{"formula": "Li3Mg7N2", "sg": "P-3m1", "xc": "ML-r2SCAN", "room-temperature resistivity [μΩ cm]": 8.1}
{"formula": "Ba3Si2Sb", "sg": "R-3m", "xc": "ML-PBEsol+SOC", "room-temperature resistivity [μΩ cm]": 94}
{"formula": "Y4ZnGa3", "sg": "Imm2", "xc": "ML-PBEsol", "room-temperature resistivity [μΩ cm]": 75}
{"formula": "TlSb3P", "sg": "P4/nmm", "xc": "ML-r2SCAN", "room-temperature resistivity [μΩ cm]": 43.9}